Machine-learning estimates, not calculations

{"formula": "I-4 Ni3P(110) on P6/mmm YCo5(0001)", "xc": "estimated r²SCAN+rVV10", "work per unit area to separate the interface into two free surfaces [J m⁻²]": 3.45}
{"formula": "Pm-3m TbZn(100) on Pbcn BiVO4(010)", "xc": "estimated r²SCAN+rVV10", "remark": "this method failed a lab check: work of separation", "work per unit area to separate the interface into two free surfaces [J m⁻²]": 3.2}